Li/CdS(000-1)
functional: ML-DFT (r2SCAN)
interface energy: -4.62 J/m²

amorphous Nb67Si33 oxide
functional: ML-r2SCAN with HSE06's shift
remark: a learned potential made the glass; this method failed a lab check
estimated Tauc gap: 4.37 eV

KZn(BH4)Cl2 [P21/m], (10-1) surface, from the bulk band edges
functional: ML-DFT (r2SCAN)
ionization energy: 7.47 eV

CaDyTe2 [No. 123]
functional: ML-DFT (r2SCAN)
formation energy: -1.72 eV/atom

Sn(100)/MgSiN2(010)
functional: ML-r2SCAN+rVV10 with HSE06 band edges
electron barrier: 2.84 eV

a-Ge–Si–As–Se (17 at.% Ge, 4 at.% Si, 15 at.% As and 64 at.% Se)
functional: an ML model of a learned potential
density: 3.91 g/cm³

a-Ti0.63Al0.23Y0.14Ox
functional: ML-DFT (r2SCAN)
remark: a learned potential made the glass
static dielectric constant: 22.6

ThNb6Ge6 [No. 10]
functional: ML-DFT (r2SCAN)
bulk modulus: 160 GPa